Estimated by a model fitted to DFT

| Formula | Symmetry | Case | Theory | Result |
|---|---|---|---|---|
| rutile GeO2 | - | Mg at a site normally held by Ge paired with substitutional Na on the Ge site at nearest-neighbour distance | ML-estimated HSE06 | binding energy for Mg_Ge(0) + Na_Ge(0) → Mg_Ge–Na_Ge(0) 1.96 eV |
| wurtzite ZnO | - | Ge replacing a Zn atom beside Ag at a Zn site | estimated HSE06 | binding energy (positive if they attract) (Ag_Zn(-1) + Ge_Zn(+2) → Ag_Zn–Ge_Zn(+1)) 1.13 eV |
| zinc-blende InP | - | Se on the P sublattice and the Ti-on-In substitution on neighbouring sites | ML-estimated HSE06 | binding energy (positive if they attract) (Fermi level at the valence band's top) -0.45 eV |
| alpha-Al2O3 | - | Re occupying one Al site directly beside one Co atom in an interstitial position | estimated HSE06 | binding energy with pair and constituents neutral 1.84 eV |
| Si2N2O | Cmc21 | Nb on Si's site next to W on Si's site | ML-estimated HSE06 | binding energy (attraction positive) for Nb_Si(-1) + W_Si(-1) → Nb_Si–W_Si(-2) 0.02 eV |
| monoclinic HfO2 | - | interstitial Be and a single Be interstitial on neighbouring sites | ML-estimated HSE06 | binding energy (positive if they attract) (Be_i(0) + Be_i(+2) → Be_i–Be_i(+2)) 0.72 eV |
| β-Si3N4 | - | Fe_i defect next to the Si vacancy | ML-HSE06 | charge-conserving binding energy for v_Si(-3) + Fe_i(+1) → v_Si–Fe_i(-2) 4.83 eV |
| 3C-SiC | - | substitutional S on the C site with the H_i defect as its nearest neighbour | surrogate HSE06 | binding energy (Fermi level at mid-gap) 0.19 eV |
| C | Fd-3m | Mn_i defect adjacent to the Mn interstitial | ML-HSE06 | charge-neutral pair binding energy 2.92 eV |
| bixbyite Y2O3 | - | one Zr atom in place of a host Y atom next to S substituting for O | ML-predicted HSE06 | fixed-charge binding energy (q = 0) 0.57 eV |
| Hf0.5Zr0.5O2 in hafnia's polar orthorhombic form, with Hf and Zr in alternate (001) planes | - | nearest-neighbour configuration of a single Ga atom replacing O and substitutional In on the Zr site | ML-HSE06 | fixed-charge binding energy (q = -2) 0.27 eV |
| alpha-quartz SiO2 | - | extra, interstitial copper atom next to an extra, interstitial hydrogen atom | ML-predicted HSE06 | energy lowering upon pairing, Cu_i(+1) + H_i(-1) → Cu_i–H_i(0) 2.32 eV |
| diamond cubic Si | Fd-3m | C at a site normally held by Si next to substitutional Pd on the Si site | ML-estimated HSE06 | complex binding energy, C_Si(0) + Pd_Si(-1) → C_Si–Pd_Si(-1) 0.52 eV |
| tetragonal SrTiO3 | I4/mcm | S replacing an O atom beside Ca substituting for Ti | surrogate HSE06 | binding energy of the pair in charge state +2 0.73 eV |
| wurtzite GaN | - | Na_Ga substitution next to sulfur at a nitrogen site | ML-estimated HSE06 | binding energy (attraction positive) for Na_Ga(-2) + S_N(+1) → Na_Ga–S_N(-1) 1.26 eV |
| 2H-WSe2 | P63/mmc | Al_W-Mo_W pair | ML-estimated HSE06 | binding energy for E_F pinned at the valence band's top -0.03 eV |
| monoclinic ZrO2 | - | Ge on Zr's site next to K on Zr's site | ML-predicted HSE06 | binding energy of the complex formed via Ge_Zr(0) + K_Zr(-1) → Ge_Zr–K_Zr(-1) 1.4 eV |
| wurtzite AlN | - | Si on Al's site next to interstitial Mn | ML-predicted HSE06 | binding energy (positive if they attract) (Si_Al(+1) + Mn_i(+3) → Si_Al–Mn_i(+4)) -1.61 eV |
| rutile SnO2 | - | iron replacing a tin atom next to scandium at a tin site | estimated HSE06 | binding energy of the complex formed via Fe_Sn(0) + Sc_Sn(-1) → Fe_Sn–Sc_Sn(-1) 0.16 eV |
| zinc-blende AlAs | F-43m | nearest-neighbour configuration of a single F interstitial and interstitial H | ML-predicted HSE06 | complex binding energy for total charge 0 1.07 eV |
| rutile TiO2 | - | substitutional Si on the Ti site directly beside the Si_O substitutional defect | ML-estimated HSE06 | binding energy when E_F lies at mid-gap 1.04 eV |
| beta-Ga2O3 | C2/m | 1NN complex of Li occupying one Ga site with a single Te atom replacing O | ML-HSE06 | binding energy of the neutral pair 3.12 eV |
| MgO | Fm-3m | Ba on Mg's site next to interstitial H | ML-HSE06 | binding energy (Fermi level at the valence band's top) -0.21 eV |
| rhombohedral LaAlO3 | R-3c | nearest-neighbor pair of a scandium atom occupying an aluminum site and cadmium on the lanthanum site | estimated HSE06 | reaction energy gain for Cd_La(-1) + Sc_Al(0) → Cd_La–Sc_Al(-1) 0.27 eV |